- Te-doped Cu at 850 K: ML-r2SCAN grain boundary segregation free energy -0.92 eV
- Sc10SbNb9O40 (space group P-3m1): ML-r2SCAN low-frequency dielectric constant 39.9
- NaNbO3/BaSnO3 on SrZrO3(001): an ML model of a dielectric-dependent hybrid with spin–orbit coupling (remark: this method failed a lab check) band offset CBM(BaSnO<sub>3</sub>) − CBM(NaNbO<sub>3</sub>) -0.37 eV
- PdZn deposited on O-terminated diamond (001): ML-r2SCAN with HSE06 band edges (remark: this method failed a lab check) electron injection barrier 3.23 eV
- monoclinic C<sub>24</sub>H<sub>22</sub>Cl<sub>6</sub>N<sub>6</sub>O<sub>4</sub>Zn (space group C2, monoclinic): ML-r2SCAN+rVV10 estimated bandgap 3.25 eV
- non-crystalline tantalum zirconium aluminum oxide (Zr/(Ta+Zr+Al) = 0.13, Al/(Ta+Zr+Al) = 0.06): ML-r2SCAN (remark: a learned potential made the glass) dielectric constant κ (static) 18.3
- Rb2Rh2SnS6 (space group P-31m): ML-r2SCAN average electron effective mass 0.81 m₀
- triclinic CrKP<sub>2</sub>Se<sub>3</sub>S<sub>4</sub> (space group P-1, triclinic), (02-3) slab: ML-r2SCAN+rVV10 specific surface energy 0.26 J/m^2
- monoclinic scandium rhodium oxide (Sc<sub>5</sub>Rh<sub>2</sub>O<sub>12</sub>) (space group C2/m, monoclinic), (11-2) slab: ML-r2SCAN E<sub>ads</sub> of NH<sub>3</sub> (r2SCAN) -1.67 eV
- tetragonal Y<sub>2</sub>CaH<sub>4</sub>O<sub>2</sub> (space group I4/mmm, tetragonal): ML-r2SCAN compression modulus 92 GPa
- orthorhombic intermetallic Y<sub>3</sub>Ga<sub>2</sub>Ti<sub>3</sub> (space group Immm, orthorhombic): ML-r2SCAN Drude plasma energy ħΩ_p 1.89 eV
- orthorhombic thorium cobalt carbide (Th<sub>6</sub>CoC<sub>4</sub>) (space group Cmcm, orthorhombic): ML-HSE06 estimated bandgap 0.00 eV
- PtGa<sub>2</sub> deposited on Si (001), with La segregated at the interface: ML-r2SCAN interfacial energy per unit area (γ<sub>int</sub>) 0.34 J/m^2
- trigonal rubidium hafnium fluoride (Rb<sub>2</sub>HfF<sub>6</sub>) (space group P-3m1, trigonal): ML-r2SCAN low-frequency dielectric constant 7.5
- monoclinic MgSrP<sub>2</sub>O<sub>7</sub> (space group P2<sub>1</sub>/c, monoclinic): ML-r2SCAN heat of formation -2.92 eV atom⁻¹
- monoclinic sodium silver aluminum sulfide (NaAgAl<sub>2</sub>S<sub>4</sub>) (space group Pc, monoclinic): ML-r2SCAN r2SCAN high-frequency relative permittivity 4.37
- monoclinic ZnC<sub>4</sub>O<sub>4</sub>·2H<sub>2</sub>O (space group C2/c, monoclinic): ML-r2SCAN low-frequency dielectric constant 5.01
- triclinic CdY<sub>4</sub>ZrAs<sub>6</sub>O<sub>24</sub> (space group P-1, triclinic): ML-r2SCAN shear elastic modulus 49 GPa
- non-crystalline Ge–Si–Se (68 at.% Ge, 6 at.% Si and 26 at.% Se): ML-r2SCAN (remark: a learned potential made the glass) dielectric constant κ (static) 20.4
- monoclinic calcium samarium scandium selenide (CaSmScSe<sub>4</sub>) (space group P2/m, monoclinic): ML-HSE06 (remark: 4f levels left out) estimated bandgap 1.62 eV
- orthorhombic SnS (100) grown on tetragonal BaTiO<sub>3</sub> (210): ML-r2SCAN+rVV10 (remark: this method failed a lab check) W<sub>sep</sub> 0.83 J/m^2
- tetragonal intermetallic NbMo<sub>4</sub>Ir<sub>5</sub> (space group P4/mmm, tetragonal): ML-r2SCAN estimated bandgap 0.00 eV
- rhombohedral Sc<sub>14</sub>AgNa<sub>6</sub>As<sub>7</sub>S<sub>14</sub> (space group R-3, rhombohedral), (11-26) slab: ML-r2SCAN+rVV10 specific surface energy 0.82 J/m^2
- non-crystalline Ta-Si-O-N (cation ratio Ta:Si = 59:41, N/(N+O) = 0.2): an ML model of a learned potential density ρ 5.36 g cm⁻³